Values estimated by a neural network for known or invented materials (not calculations):

With ML-r2SCAN, we obtain for AgRhTe4 (space group P21/c) an orientation-averaged linear expansion coefficient α(300 K) of 13 10⁻⁶/K.
With ML-HSE06, we obtain for ZnMn$_{2}$F$_{6}$ (space group Pnnm, No. 58) an ε$_{inf}$ of 2.2.